| Compound | Symmetry | Case | Functional | Remark | Ionisation energy [eV] |
|---|---|---|---|---|---|
| Ba2SrCaSi2 | C2/c | (010) surface, from the bulk band edges | ML-DFT-r2SCAN | - | 2.2 |
| Bi1 Ca1 O5 V1(11-1) | #14 | from the bulk band edges | ML-DFT-HSE06 | - | 7.2 |
| barium hafnium sulfide (BaHfS3) | #194 | (10-11) surface plane, from the bulk band edges | ML-DFT-HSE06 | - | 5.4 |
| Ba2 Na1 S9 Ta1(100) | #4 | from the bulk band edges | ML-DFT-HSE06 | - | 5.6 |
| O1 P2 S1 Sr5(113) | #123 | from the bulk band edges | ML-DFT-HSE06 | - | 2.4 |
| Ru2HfSi | Fm-3m | (110) surface, from the bulk band edges | ML-DFT-HSE06 | - | 3.9 |
| Cd2CaTe2S | Cmc21 | (150) surface, from the bulk band edges | ML-r2SCAN+rVV10 | - | 5.8 |
| K4 Mo1 O12 U3(101) | #139 | from the bulk band edges | ML-r2SCAN+U | - | 3.7 |
| Ag1 Cd2 S4 Y1(101) | #121 | from the bulk band edges | ML-DFT-HSE06 | - | 6.6 |
| As2 H2 Hf2 O10 Pb1(20-1) | #12 | from the bulk band edges | ML-r2SCAN+U | - | 7.6 |
| Ac6Pr4Zr2Te3Se16 | I-42d | (110) surface, from the bulk band edges | ML-DFT-r2SCAN | 4f levels left out | 5.2 |
| In2 S2 Se1(110) | #109 | from the bulk band edges | ML-DFT-HSE06 | - | 6.5 |
| Li2UO4 | Pbam | (010) surface, from the bulk band edges | ML-DFT-HSE06 | - | 7.1 |
| Ge1 Mg1 N4 W1(0001) | #146 | from the bulk band edges | ML-DFT-HSE06 | - | 6.6 |
| B9 C2 N9(11-20) | #160 | from the bulk band edges | ML-DFT-HSE06 | - | 6.5 |
| strontium aluminum fluoride (SrAlF5) | #19 | (110) surface plane, from the bulk band edges | ML-DFT-r2SCAN | - | 9.5 |
| Cl6 Ir1 Ni1(10-10) | #163 | from the bulk band edges | ML-DFT-HSE06 | - | 7.8 |
| Ni4TiGeO8 | Cm | (100) surface, from the bulk band edges | ML-r2SCAN+U | - | 6.7 |
| europium(II) bromide (EuBr2) | #62 | (100) surface plane, from the bulk band edges | ML-DFT-HSE06 | - | 5.8 |
| F1 I3 Mn3 S1(100) | #11 | from the bulk band edges | ML-DFT-HSE06 | - | 6.4 |
| Sr3Mg2Al2As4 | P-3m1 | (10-12) surface, from the bulk band edges | ML-DFT-r2SCAN | - | 3.1 |
| Li1 O12 P4 Sc1(001) | #15 | from the bulk band edges | ML-DFT-HSE06 | - | 10.0 |
| Ca2 Ge1 Se4(10-1) | #14 | from the bulk band edges | ML-DFT-r2SCAN | - | 5.4 |
| F1 O1 Sb1(10-1) | #11 | from the bulk band edges | ML-DFT-HSE06 | - | 6.1 |